Surrogate-model predictions (not calculations)

Within ML-r2SCAN, the (10-11) RuTi2NaO6 surface (No. 146) is found to have a surface energy γ of 1.19 J/m^2.
Within ML-r2SCAN, the (0 0 1) Zn4YBi3 surface (No. 10) is found to have a surface energy γ of 0.32 J/m^2.